Estimates, from a fitted model

ML-estimated elastic constant C12 [gigapascals]:
Mn2.43Fe0.47Ca0.12Al1.98Si2.25Ge0.75O12 = 110
Ti0.58Ru0.42 = 124
Mg2Pb7O16 = 103
Sn0.9Au0.1 = 44.7
Fe0.75Mn0.25 = 110
Mg5As4 = 35.8
K2PbF6 = 18.5
PbMg0.58Nb0.42O3 = 78